A neutral missing platinum atom in Ni₄PtIn (F4̄3m, #216) (Pt-rich) was studied in ML-r2SCAN meta-GGA, where its defect formation energy equals 1.56 eV.
Mg3Au2N10 (Imm2) was studied in ML-r2SCAN meta-GGA, where its resistivity at 300 K equals 43.4 μΩ cm.
RbNaAl₂Br₈ (R3̄, #148) was studied in ML-HSE06 hybrid DFT, where its predicted band gap equals 5.65 eV.
Interstitial H in Be2SnSiAs4 (I-4) (in the growth that favours it most) was studied in ML-r²SCAN with HSE06 band edges (remark: further charges may be stable), where its formation energy with Fermi level in mid gap equals 1.97 eV.